Estimates, from a fitted model

Columns: ML-estimated elastic modulus [GPa]; ML-estimated average volume per atom [Å³]; ML-estimated formation enthalpy [eV/at.]; ML-estimated shear modulus [GPa]
Ti$_6$Br$_2$O$_{11}$: 120, 13.93, -3.0, 45.1
B2CTb: 270, 11.09, -0.59, 115
Nb$_{1.8}$Cr$_{1.2}$: 160, 15.75, 0.00, 60
Hf$_{0.37}$Au$_{0.63}$: 150, 18.33, -0.60, 56
Fe$_4$Ti$_4$Si$_7$: 280, 12.96, -0.63, 107
SrMn$_{0.46}$Co$_{1.54}$As$_2$: 90, 18.70, -0.64, 37.3
LiCa$_4$Ga$_3$N$_6$: 170, 13.21, -0.9, 70
Ti$_2$AlC$_{0.41}$N$_{0.59}$: 290, 13.29, -1.0, 122